# ML estimates

Q: What does ML-r2SCAN meta-GGA give for AlN(0001̄) with a HfRh₃ overlayer?
A: The interfacial energy is 2.03 J/m2.

Task: estimate the ML-HSE06 hybrid DFT result for the (0001) surface of CeCuO2 (P63/mmc) (from the bulk band edges).
Answer: ionization energy 4.58 eV